Provenance: each value below was estimated by a machine-learned model emulating the named method, and none was calculated or measured. Some random noise has been added.

The value we adopt for the surrogate r2SCAN+rVV10 relaxed work of adhesion of Sb(0001) deposited over 2.2 atoms of Cl per square nanometre on Si-ended W5Si3-type W5Si3(110) (remark: this method has passed no lab check, and failed one on pairs that react) is 0.3 J/m².
What does surrogate r2SCAN give for the relaxed work of separation of the Au(001)/CrB-type TaB(101) boundary decorated with Cl at a dose of 1.0e15 cm^-2 (remark: not checked against measurements)? about 0.2 J/m2.
At the surrogate r2SCAN level, the work of separation (relaxed, with the impurity staying on whichever surface gives the lower energy) for a layer of Rh(111) on a substrate of CuAl2-type Ni2B(101) with a sheet density of 8.6e14 S atoms per cm² sandwiched between them (remark: not checked against measurements) is about 1.7 J/m2.
The entry for the Sn(100)/W-ended CuAl2-type W2B(001) interface after the addition of a sheet density of 7.6e14 N atoms per cm² (remark: not checked against measurements) records the surrogate r2SCAN relaxed interfacial work of separation as 1.0 J/m².
